Values estimated by a neural network for materials that may not exist (not calculations).

Q: What does ML-HSE06 + spin-orbit coupling give for the Al0.25Ga0.75As0.125Sb0.875–In0.9375Al0.0625As0.5625Sb0.4375 heterointerface on InAs(001) (remark: this method failed a lab check)?
A: The conduction band lineup (In0.9375Al0.0625As0.5625Sb0.4375 measured from Al0.25Ga0.75As0.125Sb0.875) is -0.68 eV.

Q: What does ML-r2SCAN+rVV10 give for YAuBi2(100) surface (space group P4/nmm)?
A: The E_vac − EF is 4.14 eV.

Task: estimate the ML-r2SCAN+U result for Na2NiTiO4 (space group C2/c).
Answer: effective hole mass 3.5 m_e

Task: estimate the ML-r2SCAN+rVV10 result for ScAsSe2S2 (space group P-1) (remark: without LO-TO splitting).
Answer: maximum zone-center phonon frequency (no LO-TO splitting) 411 cm-1